{"formula": "Hf3Ni/ZrO2 gate stack, with 7 interfacial O atoms per nm²", "xc": "ML-r²SCAN", "remark": "a learned potential made the glass", "unrelaxed W_sep [J/m^2]": 3.79}
{"formula": "FeIr on amorphous SiO2", "xc": "ML-r²SCAN", "remark": "a learned potential made the glass", "unrelaxed W_sep [J/m^2]": 0.89}
{"formula": "largely disordered SrTa/ZrO2 gate stack, with 2 interfacial O atoms per nm²", "xc": "ML-r²SCAN", "remark": "a learned potential made the glass", "unrelaxed W_sep [J/m^2]": 3.82}
{"formula": "Co3Mn on amorphous HfSiO4", "xc": "ML-r²SCAN", "remark": "a learned potential made the glass", "unrelaxed W_sep [J/m^2]": 1.28}
{"formula": "largely disordered NiRu/ZrO2 gate stack, with 7 interfacial O atoms per nm²", "xc": "ML-r²SCAN", "remark": "a learned potential made the glass", "unrelaxed W_sep [J/m^2]": 2.21}
{"formula": "largely disordered AgPb/HfO2 gate stack", "xc": "ML-r²SCAN", "remark": "a learned potential made the glass", "unrelaxed W_sep [J/m^2]": 0.34}
{"formula": "AlSi/Al2O3 gate stack, with 7 interfacial O atoms per nm²", "xc": "ML-r²SCAN", "remark": "a learned potential made the glass", "unrelaxed W_sep [J/m^2]": 2.77}
{"formula": "La3Y/ZrO2 gate stack", "xc": "ML-r²SCAN", "remark": "a learned potential made the glass", "unrelaxed W_sep [J/m^2]": 4.03}
{"formula": "crystalline TaZr/Al2O3 gate stack, with 4.5 interfacial O atoms per nm²", "xc": "ML-r²SCAN", "remark": "a learned potential made the glass", "unrelaxed W_sep [J/m^2]": 2.69}
{"formula": "crystalline NbN/Al2O3 gate stack, with 7 interfacial O atoms per nm²", "xc": "ML-r²SCAN", "remark": "a learned potential made the glass", "unrelaxed W_sep [J/m^2]": 3.35}
{"formula": "Mo3Tc on amorphous Al2O3 with 2 O/nm² between them", "xc": "ML-r²SCAN", "remark": "a learned potential made the glass", "unrelaxed W_sep [J/m^2]": 2.19}
{"formula": "Y3Au/ZrO2 gate stack, with 7 interfacial O atoms per nm²", "xc": "ML-r²SCAN", "remark": "a learned potential made the glass", "unrelaxed W_sep [J/m^2]": 4.19}